Estimated by a model fitted to DFT

* monoclinic HfO2, extra, interstitial C atom beside W substituting for Hf: ML-HSE06 neutral binding energy 1.47 eV
* hexagonal GaN, Hf-on-Ga substitution and a vacant Ga site side by side: ML-predicted HSE06 binding energy of the pair in charge state -2 1.88 eV